Cd3RhPd12 (P4/mmm) / ML-r2SCAN / plasma frequency: 4.3 eV